Surrogate-model predictions

- YZn (110) deposited on BaNb₂O₆ (010): estimated r2SCAN+rVV10 (remark: this method failed a lab check: work of separation) work of separation 1.5 J m⁻²
- ZnRh₂O₄ (100) deposited on NaCl (100): estimated r2SCAN+rVV10 work of separation 0.7 J m⁻²
- Al3Sc(111) on LiTaO3(10−10) (lithium niobate structure): estimated r2SCAN+rVV10 (remark: this method failed a lab check: a work of adhesion's change between two substrates) work of separation 1.3 J m⁻²
- HfIr₃ (111) deposited on Ta₂GaC (0001): estimated r2SCAN+rVV10 work of separation 6 J m⁻²
- Fm-3m TiC(100) on P3221 CaIr2P2(10-10): estimated r2SCAN+rVV10 (remark: this method failed a lab check: work of separation) work of separation 1.7 J m⁻²
- Nb₂C (201) deposited on BaNb₄O₆ (001): estimated r2SCAN+rVV10 work of separation 2.7 J m⁻²
- Ir (111) deposited on NbAs (103): estimated r2SCAN+rVV10 work of separation 3.3 J m⁻²
- TaNi₃ (100) deposited on IrO₂ (100): estimated r2SCAN+rVV10 work of separation 4 J m⁻²
- Fm-3m Pt(110) on Pnma Co2Si(100): estimated r2SCAN+rVV10 work of separation 4.6 J m⁻²
- Pm-3n V3Si(110) on I4/mmm HfH2(112): estimated r2SCAN+rVV10 work of separation 3.6 J m⁻²
- Ru (0001) deposited on TiW (100) [bcc (100)]: estimated r2SCAN+rVV10 work of separation 5.1 J m⁻²
- Cu (100) deposited on AcH₂ (110): estimated r2SCAN+rVV10 work of separation 1.6 J m⁻²